Neural-network predictions for possibly hypothetical materials.

Compound; Space group; System; Functional; Remark; Result
Hf₂Ir₃Al₉(100) surface; No. 63; -; ML-r2SCAN meta-GGA; -; work function 4.31 eV
Cr₄Ge₃SeCl₄O₂₄; No. 163; -; ML-r2SCAN+U; without LO-TO splitting; top optical phonon 1062 cm⁻¹
Al₄In₈Sb₃As₃P₆; No. 215; Pᵢ defect; ML-r2SCAN with HSE06 band edges; further charges may be stable; transition level above valence band (+1/0) 0.45 eV
BaSe (barium selenide); No. 225; migration of the Ba vacancy, ion charge: 2, path: the easiest; ML-HSE06 on a learned potential's paths; -; migration barrier 1.71 eV
Ca3TlGaFeCo2; Cmcm; -; ML-r2SCAN meta-GGA; -; energy of formation -0.14 eV per atom
MgAlZnAgTe₄; No. 160; Mg_{Ag} defect, in the growth limit that most favours this defect; ML-r2SCAN+rVV10 with HSE06 band edges; further charges may be stable; formation energy with Fermi level in mid gap 0.24 eV
PrAl₃As₄; No. 160; temperature: 300; ML-r2SCAN+rVV10; -; mean lattice thermal conductivity with one isotope of each element at 300 K by the Boltzmann equation in r2SCAN 9.0 W/(m K)
Sr₂RhTaO₆; No. 87; W_{Ta} defect; ML-r2SCAN with HSE06 band edges; further charges may be stable; transition level above valence band (+1/0) 2.31 eV
SrTi₀.₇₅Zr₀.₂₅O₃/CaSnO₃ heterostructure, pseudomorphic on LSAT(001); -; -; an ML model of a dielectric-dependent hybrid + spin-orbit coupling; this method failed a lab check; hole barrier from the first layer into the second 0.80 eV
Zn4Se3S; P-43m; Zn migration by the vacancy mechanism, charge: 2, path: the easiest; ML-HSE06 on a learned potential's paths; -; migration barrier 1.13 eV
bilayer GeTe2; -; -; ML-r2SCAN+rVV10; this method failed a lab check; work of separation 0.334 J/m²
MgMn₂Br₆; No. 12; -; ML-r2SCAN+U+rVV10; -; hole mass 2.22 m_e
orthorhombic aluminum molybdate; -; Y_{Mo} defect; ML-r2SCAN with HSE06 band edges; further charges may be stable; transition level above valence band (+1/0) 2.16 eV
Ga₀.₀₆₂₅In₀.₉₃₇₅P/In₀.₆₈₇₅Ga₀.₃₁₂₅As₀.₅P₀.₅ heterostructure, pseudomorphic on InAs(001); -; -; ML-HSE06 + spin-orbit coupling; this method failed a lab check; electron barrier from the first layer into the second -0.19 eV
amorphous HfAlOxNy (Hf:Al = 66:34, O:N = 46:54); -; -; ML-r2SCAN meta-GGA; a learned potential made the glass; static dielectric constant 20.0
Bi₀.₅La₀.₅LuO₃/KSb₀.₂₅Nb₀.₇₅O₃ heterostructure, pseudomorphic on LSAT(001); -; -; an ML model of a dielectric-dependent hybrid + spin-orbit coupling; this method failed a lab check; electron barrier from the first layer into the second -1.90 eV
CaSc₂O₄ (calcium scandate); No. 62; -; ML-r2SCAN meta-GGA; -; electronic permittivity by r2SCAN 4.20
BaPBi2; Cmcm; -; ML-r2SCAN+rVV10; -; bulk modulus 40.8 GPa
La₂SnBr₈; No. 12; -; ML-HSE06 hybrid DFT; -; electronic permittivity 4.30
amorphous Ge24Se9Bi8Te59; -; -; ML-r2SCAN+rVV10; a learned potential made the glass; density 5.47 g/cm³
amorphous SiAlOxNy (Si:Al = 92:8, O:N = 81:19); -; -; ML-r2SCAN meta-GGA; a learned potential made the glass; formation energy -2.49 eV/atom
Ga₀.₉Sr₀.₁O₁.₄₅/Si insulator-semiconductor interface; -; -; ML-r2SCAN with hybrid band edges; "a learned potential made the glass; this method failed a lab check"; electron barrier -0.35 eV
crystalline ReRu/HfO₂; -; -; ML-r2SCAN meta-GGA; "a learned potential made the glass; this method failed a lab check"; effective work function 4.43 eV
RaCd₂As₂; No. 62; As_{Cd} defect; ML-r2SCAN with HSE06 band edges; further charges may be stable; transition level above valence band (+1/0) 0.44 eV